monolayer HfS2 on Ti(0001)
functional: ML-r²SCAN+rVV10 with HSE06 band edges
remark: this method failed a lab check
electron barrier height: 0.56 eV

Ir(110) contact to ML GeSe
functional: ML-r²SCAN+rVV10 with HSE06 band edges
remark: this method failed a lab check
electron barrier height: 0.83 eV

TiTe₂ contact to ML InSe
functional: ML-r²SCAN+rVV10 with HSE06 band edges
remark: this method failed a lab check
electron barrier height: 0.92 eV

Ru(101̄1) contact to ML WSSe (S side down)
functional: ML-r²SCAN+rVV10 with HSE06 band edges
remark: this method failed a lab check
electron barrier height: 0.74 eV

Pd(110) contact to ML WSi₂N₄
functional: ML-r²SCAN+rVV10 with HSE06 band edges
remark: this method failed a lab check
electron barrier height: 1.00 eV

Ti(112̄0) contact to ML MoTe₂
functional: ML-r²SCAN+rVV10 with HSE06 band edges
remark: this method failed a lab check
electron barrier height: 0.82 eV

Ir(111) contact to ML HfSe₂
functional: ML-r²SCAN+rVV10 with HSE06 band edges
remark: this method failed a lab check
electron barrier height: 0.43 eV

Zn(101̄0) contact to ML PtSe₂
functional: ML-r²SCAN+rVV10 with HSE06 band edges
remark: this method failed a lab check
electron barrier height: 0.74 eV

AuIn₂(111) contact to ML ZrSe₃
functional: ML-r²SCAN+rVV10 with HSE06 band edges
remark: this method failed a lab check
electron barrier height: 0.35 eV

Ru(0001) contact to ML WS₂
functional: ML-r²SCAN+rVV10 with HSE06 band edges
remark: this method failed a lab check
electron barrier height: 0.78 eV

Ti(0001) contact to ML MoS₂
functional: ML-r²SCAN+rVV10 with HSE06 band edges
remark: this method failed a lab check
electron barrier height: 0.88 eV

Sc(101̄0) contact to ML phosphorene
functional: ML-r²SCAN+rVV10 with HSE06 band edges
remark: this method failed a lab check
electron barrier height: 1.03 eV